Approximate values from a learned model for real and hypothetical materials (not calculations):

Within ML-r2SCAN, Cu15Ni2PtW3Au18 (P4/mmm) is found to have a cohesive energy of 4.07 eV/atom.
BaMg2InSn (I4mm) was studied in ML-r2SCAN, where its cohesive energy equals 2.73 eV/atom.
RaF3 (P4_2/ncm) was studied in ML-r²SCAN+rVV10, where its cohesive energy equals 4.22 eV/atom.
Sc6Hf4C8Bi (R-3m) was studied in ML-r2SCAN, where its cohesive energy equals 6.86 eV/atom.
NiPd2Mg4 (C2/m) was studied in ML-r2SCAN, where its cohesive energy equals 3.24 eV/atom.
Within ML-r2SCAN, Bi4WSO12 (P312) is found to have a cohesive energy of 4.55 eV/atom.
Within ML-r2SCAN, NiHf3O3 (C2/m) is found to have a cohesive energy of 7.13 eV/atom.
Within ML-r²SCAN+rVV10, Ca3Cu2Sn2P4 (P-3m1) is found to have a cohesive energy of 4.07 eV/atom.